Learned estimates of DFT results for known or invented materials (not first-principles results):

At the ML-r2SCAN level, cubic copper tin tungsten selenide (Cu6SnWSe8) in F-43m shows an α_h of 0.296.

According to ML-r2SCAN, chalcopyrite BeGeAs2 has an α_h of 0.079.

At the ML-r2SCAN level, rhombohedral scandium indium oxide (Sc3InO6) in R-3 shows an α_h of 3.8.

According to ML-r2SCAN, monoclinic Be2Si2As3Sb in C2 has an α_h of 0.069.

According to ML-r2SCAN+rVV10 and r2SCAN, monoclinic Cs3BAs2 in C2/c has an α_h of 4.0.

At the ML-r2SCAN level, Sr7Hf(BO3)6 in R-3 shows an α_h of 12.7.

According to ML-r2SCAN, orthorhombic radium zinc oxide (RaZn2O3) in Immm has an α_h of 3.4.

At the ML-r2SCAN level, GaCrS3 in P3c1 shows an α_h of 0.89.

At the ML-r2SCAN level, PbCuF6 in R-3 shows an α_h of 4.5.

At the ML-r2SCAN+rVV10 and r2SCAN level, hexagonal LaAgTeSe in P6_3mc shows an α_h of 1.14.

According to ML-r2SCAN, monoclinic potassium magnesium neptunium oxide (K2MgNp3O12) in C2/m has an α_h of 12.1.

According to ML-r2SCAN+rVV10 and r2SCAN, Li3NdTh3Tl4Te11 in Amm2 has an α_h of 1.36.

According to ML-r2SCAN, K5La4Si4O16F in I-4 has an α_h of 10.5.

According to ML-r2SCAN+rVV10 and r2SCAN, orthorhombic PuGeTe4 in Cmc2_1 has an α_h of 0.50.

According to ML-r2SCAN, rhombohedral cadmium calcium platinum oxide (Cd3CaPtO6) in R-3c has an α_h of 2.97.

At the ML-r2SCAN level, orthorhombic lithium tin telluride (Li4SnTe4) in Pnma shows an α_h of 1.39.

According to ML-r2SCAN, monoclinic NdSe2 (neodymium diselenide) in P2_1/c has an α_h of 0.73.

At the ML-r2SCAN level, Li4NdGa3O8 in Cmm2 shows an α_h of 5.9.

At the ML-r2SCAN level, triclinic Nd2SiO4CN2 in P-1 shows an α_h of 5.0.

According to ML-r2SCAN+rVV10 and r2SCAN, rhombohedral magnesium mercury sulfide (MgHgS2) in R3m has an α_h of 1.60.

At the ML-r2SCAN level, orthorhombic strontium chromium oxide (Sr2CrO3) in Immm shows an α_h of 3.7.

At the ML-r2SCAN level, orthorhombic magnesium manganese aluminum oxide (MgMnAlO4) in Imma shows an α_h of 3.12.

According to ML-r2SCAN, gamma-lanthanum metaborate has an α_h of 6.4.

At the ML-r2SCAN+rVV10 and r2SCAN level, Sc3Ga3GeS8 in Pnma shows an α_h of 1.29.